Machine-learning estimates, not calculations

With ML-r2SCAN+rVV10, we obtain for the rhombohedral Bi$_4$Se$_3$(0001)/hexagonal ScB$_2$(0001) interface an ideal work of separation (W$_{sep}$) of 2.9 J m⁻².
With ML-r2SCAN+rVV10, we obtain for the orthorhombic Sc$_2$S$_3$(001)/cuprite Cu$_2$O(110) interface an ideal work of separation (W$_{sep}$) of 1.6 J m⁻².
With ML-r2SCAN+rVV10, we obtain for the La(001)–PtSi(111) interface (remark: this method has passed no lab check, and failed one on pairs that react) a separation work of 3.1 J m⁻².
Calculations on the face-centered cubic Pb(111)/orthorhombic WP$_2$(010) interface with ML-r2SCAN+rVV10 yield an ideal work of separation (W$_{sep}$) of 1.1 J m⁻².